Machine-learning estimates, not calculations

| Formula | Method | Remark | Work of separation W_sep [J/m^2] |
|---|---|---|---|
| hexagonal Zr (101̄1)/hexagonal C (0001) interface | ML-estimated r2SCAN+rVV10 | - | 1.49 |
| I4/mmm La2O2Te(101) on R-3m NaYS2(0001) | ML-estimated r2SCAN+rVV10 | - | 1.31 |
| orthorhombic Pt₂Ge₃ (001)/cubic BaSe (100) interface | ML-estimated r2SCAN+rVV10 | this method failed a lab check: work of separation | 0.72 |
| P42/mnm CrO2(100) on P63/mmc SrAgP(10-12) | ML-estimated r2SCAN+rVV10 | this method failed a lab check: work of separation | 1.82 |
| hexagonal MoC (101̄0)/orthorhombic PdGe (111) interface | ML-estimated r2SCAN+rVV10 | - | 2.73 |
| hexagonal TaB₂ (101̄2)/trigonal SnS₂ (0001) interface | ML-estimated r2SCAN+rVV10 | this method failed a lab check: work of separation | 2.13 |
| orthorhombic CoGe₂ (111)/α-Pt₂Si (100) interface | ML-estimated r2SCAN+rVV10 | - | 2.38 |
| Fd-3m NdMg2(111) on Pm-3m LaB6(111) | ML-estimated r2SCAN+rVV10 | - | 2.26 |
| bcc W (111)/C15 ZrW₂ (100) interface | ML-estimated r2SCAN+rVV10 | - | 5.97 |
| P-1 HfZrO4(001) [baddeleyite (001)] on R-3m SnSb2Te4(0001) | ML-estimated r2SCAN+rVV10 | - | 0.4 |
| fcc Cu (100)/monoclinic ScNbO₄ (110) interface | ML-estimated r2SCAN+rVV10 | this method failed a lab check: work of separation | 0.89 |
| cubic Yb (100)/cubic LaSb (100) interface | ML-estimated r2SCAN+rVV10 | - | 1.37 |
| cubic LaCd (111)/delafossite PtCoO₂ (0001) interface | ML-estimated r2SCAN+rVV10 | - | 4.68 |
| C (111) (diamond type)–Sc (0001) interface | ML-estimated r2SCAN+rVV10 | this method failed its lab check | 2.95 |
| bcc V (110)/tetragonal Ti₂N (110) interface | ML-estimated r2SCAN+rVV10 | - | 3.9 |
| β-NaFeO2-structured LiGaO₂ (010)–TiN (001) interface | ML-estimated r2SCAN+rVV10 | this method failed a lab check: a work of adhesion's change between two substrates | 1.32 |
| CsCl-type ThTe (100)/tetragonal CdSnP₂ (100) interface | ML-estimated r2SCAN+rVV10 | this method failed a lab check: work of separation | 2.79 |
| B-terminated aluminium diboride-structured AlB₂ (0001)–TiN (001) interface | ML-estimated r2SCAN+rVV10 | this method has passed no lab check, and failed one on pairs that react | 2.28 |
| orthorhombic MgSiN₂ (010)/rhombohedral Sb₂Te₃ (0001) interface | ML-estimated r2SCAN+rVV10 | - | 0.4 |
| hexagonal WC (101̄1)/monoclinic MnPS₃ (001) interface | ML-estimated r2SCAN+rVV10 | this method failed a lab check: work of separation | 1.72 |
| P4/mmm K2PdCl4(201) on Pm-3m CsPbF3(100) | ML-estimated r2SCAN+rVV10 | - | 0.32 |
| hexagonal Tc (0001)/tetragonal ZrO₂ (101) interface | ML-estimated r2SCAN+rVV10 | this method failed a lab check: work of separation | 1.88 |
| hexagonal MoS₂ (0001)/rhombohedral KSmS₂ (0001) interface | ML-estimated r2SCAN+rVV10 | - | 0.24 |
| ferroelectric orthorhombic HfO₂ (100)/monoclinic Cu₂GeS₃ (010) interface | ML-estimated r2SCAN+rVV10 | - | 0.85 |
| trigonal PtSe₂ (0001)/SnSe (100) (Pnma) interface | ML-estimated r2SCAN+rVV10 | this method failed a lab check: work of separation | 0.38 |
| cubic LaZn (100)/tetragonal TiAl₃ (001) interface | ML-estimated r2SCAN+rVV10 | - | 3.05 |
| P4132 Ta3Al2C(100) on I41/amd WB(001) | ML-estimated r2SCAN+rVV10 | - | 4.34 |
| monoclinic Zn₂V₂O₇ (110)/cubic LiCl (100) interface | ML-estimated r2SCAN+rVV10 | - | 0.3 |
| MAX-phase Ti₂GaN (101̄0)/α-Pt₂Si (112) interface | ML-estimated r2SCAN+rVV10 | - | 2.11 |
| P21/m TaSe3(10-2) on Pm-3m YbHg(110) | ML-estimated r2SCAN+rVV10 | - | 1.71 |
| tetragonal WB (112)/cubic LaP (100) interface | ML-estimated r2SCAN+rVV10 | this method failed a lab check: work of separation | 2.14 |
| R-3m AgInO2(01-12) on Fm-3m CeO2(111) | ML-estimated r2SCAN+rVV10 | - | 1.1 |